# Machine-learning estimates for known or invented materials

At the ML-r²SCAN level, the Hf3Ta–Al2O3 interface (remark: a learned potential made the glass; this method failed a lab check) shows an effective work function (EWF) of 3.66 eV.